Estimates, from a fitted model

ML-estimated c-axis lattice constant [Angstrom]:
Na1.9Cs0.1BaNiP2O8 (#164) 11.32
K2TeH6SO10 (#146) 12.19
Ca3CoRuO7 (#139) 12.63
P-62m Pd6FeP2 3.842
P4/nmm Ca2AlZnPO3 18.50
HfV2Cu4 (#139) 7.73
Y2ErClO4 (#123) 10.25
HRh2O2 (#127) 5.28
Ho3GaWO9 (#173) 7.28
R-3 Ag3YS3 8.03
ZnInAlSe4 (#82) 10.84
La0.36MnPb0.64O3 (#167) 13.70
I4/mmm Na2NiF4 10.62
P4/nmm SrLaCo2O5 9.30
La(FeSn)2 (#139) 10.80
Cs2Fe3Ge (#194) 10.08
B0.75Sb0.25Se (#194) 10.95
CaNa4Tl8 (#139) 8.66
Sr3HoRu2O9 (#194) 13.34
Ca2CoGe2O7 (#113) 5.39
Ba1.2Sr1.8V2O8 (#166) 21.41
Sr3P2S8 (#167) 14.17
NbAgMnO4 (#95) 9.58
TiSiSb (#129) 9.04